Rough figures, taken from calculations and perturbed at random

Task: estimate the approximate HSE06 result for a defect pair of Y substituting for Hf and Ti substituting for Hf in ferroelectric orthorhombic hafnium(IV) oxide.
Answer: charge-state transition level (1-/0) referenced to the VBM 0.65 eV

Q: What does approximate HSE06 give for a defect pair of a Si monovacancy and Ti substituting for Si in 4H-carborundum (remark: Ti_Si–v_Si(0) can rearrange into a lower defect; Ti_Si–v_Si(-1) can rearrange into a lower defect; Ti_Si–v_Si can rearrange into a lower defect)?
A: The charge-state transition level (1-/0) referenced to the VBM is 1.38 eV.

Task: estimate the approximate HSE06 result for a defect pair of Zr substituting for Si and Sn substituting for Si in alpha-quartz silicon(IV) oxide.
Answer: charge-state transition level (0/1+) referenced to the VBM 0.28 eV

Q: What does approximate HSE06 give for a defect pair of the O self-interstitial and the O self-interstitial in InGaZnO4 (indium gallium zinc oxide) (#10) (ordered arrangement of the alloy atoms)?
A: The charge-state transition level (2-/0) referenced to the VBM is 2.5 eV.

Q: What does approximate HSE06 give for a defect pair of an interstitial H atom and Mg substituting for Al in rhombohedral lanthanum aluminium oxide (#167)?
A: The charge-state transition level (2-/0) referenced to the VBM is 4.61 eV.

Q: What does approximate HSE06 give for Y on Zr's site next to Y on Zr's site in HfZrO4 (Pc) (an ordered alloy)?
A: The charge-state transition level (2-/0) referenced to the VBM is 1.32 eV.

Q: What does approximate HSE06 give for a defect pair of an interstitial O atom and an interstitial O atom in zincblende SiGe (#216) (ordered arrangement of the alloy atoms) (remark: O_i–O_i(+2) can rearrange into a lower defect; the host may rearrange around O_i–O_i(+2); at or just beyond a band edge in HSE06)?
A: The charge-state transition level (0/2+) referenced to the VBM is 0.25 eV.

Task: estimate the approximate HSE06 result for a defect pair of P substituting for N and Cd substituting for Ga in GaN (gallium mononitride) (remark: Cd_Ga–P_N can rearrange into a lower defect).
Answer: charge-state transition level (1-/0) referenced to the VBM 1.57 eV

Task: estimate the approximate HSE06 result for a defect pair of an O monovacancy and F substituting for O in theta-aluminum(III) oxide (remark: at or just beyond a band edge in HSE06).
Answer: charge-state transition level (2-/1-) referenced to the VBM 6.59 eV

Task: estimate the approximate HSE06 result for Be on Ga's site in β-Ga2O3 (C2/m).
Answer: charge-state transition level (1-/0) referenced to the VBM 1.18 eV

Q: What does approximate HSE06 give for an yttrium–oxygen divacancy in cubic yttrium sesquioxide?
A: The charge-state transition level (3-/2-) referenced to the VBM is 5.45 eV.

Q: What does approximate HSE06 give for a vacancy of Ge next to interstitial H in diamond-cubic Ge (Fd-3m)?
A: The charge-state transition level (2-/1-) referenced to the VBM is -0.04 eV.

Q: What does approximate HSE06 give for a defect pair of a Sr monovacancy and Nb substituting for Ti in tetragonal strontium titanium trioxide (remark: sensitive to the host's soft mode; the perfect host can distort, which the reference lacks; the host may rearrange around Nb_Ti–v_Sr(+2); a lower state of Nb_Ti–v_Sr(+2) may be missing)?
A: The charge-state transition level (1-/2+) referenced to the VBM is 1.01 eV.

Q: What does approximate HSE06 give for a defect pair of a Sb substitutional and a Pt substitutional in Si (elemental silicon)?
A: The charge-state transition level (1-/0) referenced to the VBM is 1.53 eV.

Q: What does approximate HSE06 give for Ga on Sn's site next to Zn on Sn's site in rutile SnO2 (P42/mnm)?
A: The charge-state transition level (3-/2-) referenced to the VBM is 1.89 eV.